Estimated by a model fitted to DFT

compound, space group, system, method, result
monoclinic hafnia, P21/c, molybdenum-scandium pair (MoHf–ScHf), ML-HSE06, binding energy Eb for neutral defects (> 0 is attractive) 2.97 eV
cubic scandia, -, magnesium-strontium pair (MgSc–SrSc), ML-HSE06, binding energy Eb for Mg_Sc (q = -1) + Sr_Sc (q = -1) → (Mg_Sc–Sr_Sc) (q = -2) (> 0 is attractive) -0.09 eV
4H-silicon carbide, -, vacancy-copper pair (V_Si–Cu_i), ML-predicted HSE06, binding energy Eb for V_Si (q = 0) + Cu_i (q = +1) → (V_Si–Cu_i) (q = +1) (> 0 is attractive) 1.94 eV
alpha-Al2O3, R-3c, C on Al's site next to Sn on Al's site, ML-estimated HSE06, binding energy Eb for neutral defects (> 0 is attractive) 2.26 eV
beta-gallium(III) oxide, C2/m, carbon-copper pair (CO–CuGa), ML-estimated HSE06, binding energy Eb for C_O (q = +3) + Cu_Ga (q = -1) → (C_O–Cu_Ga) (q = +2) (> 0 is attractive) 3.95 eV
wurtzite zinc(II) oxide, -, niobium-chromium pair (Nb_Zn–Cr_i), ML-HSE06, binding energy Eb for Nb_Zn (q = +3) + Cr_i (q = +2) → (Nb_Zn–Cr_i) (q = +5) (> 0 is attractive) -2.14 eV
wurtzite gallium(III) nitride, -, sulfur-chlorine pair (S_N–Cl_i), estimated HSE06, binding energy Eb for EF at midgap (> 0 is attractive) -0.6 eV
wurtzite beryllia, -, magnesium-yttrium pair (MgBe–YBe), ML-estimated HSE06, binding energy Eb for Mg_Be (q = -2) + Y_Be (q = -1) → (Mg_Be–Y_Be) (q = -3) (> 0 is attractive) 0.78 eV
quartz (silicon dioxide), P3221, beryllium-gallium pair (BeSi–GaSi), ML-HSE06, binding energy Eb for neutral defects (> 0 is attractive) 1.52 eV
cubic diamond (carbon), -, germanium-tellurium pair (GeC–TeC), estimated HSE06, binding energy Eb for Ge_C (q = 0) + Te_C (q = +1) → (Ge_C–Te_C) (q = +1) (> 0 is attractive) -1.34 eV
beta-silicon nitride, -, sodium-silicon pair (NaSi–SiN), ML-estimated HSE06, binding energy Eb for neutral defects (> 0 is attractive) 7.78 eV
diamond cubic silicon, -, cobalt-tin pair (CoSi–SnSi), ML-predicted HSE06, binding energy Eb for Co_Si (q = -1) + Sn_Si (q = 0) → (Co_Si–Sn_Si) (q = -1) (> 0 is attractive) 0.06 eV
diamond-cubic Ge, Fd-3m, N on Ge's site next to P on Ge's site, surrogate HSE06, binding energy Eb for neutral defects (> 0 is attractive) 1.47 eV
alpha-stannous oxide, P4/nmm, beryllium-beryllium pair (BeSn–BeSn), estimated HSE06, binding energy Eb for Be_Sn (q = -1) + Be_Sn (q = -1) → (Be_Sn–Be_Sn) (q = -2) (> 0 is attractive) 0.32 eV
m-zirconium dioxide, -, arsenic-sodium pair (As_Zr–Na_i), ML-estimated HSE06, binding energy Eb for As_Zr (q = -3) + Na_i (q = +1) → (As_Zr–Na_i) (q = -2) (> 0 is attractive) 1.26 eV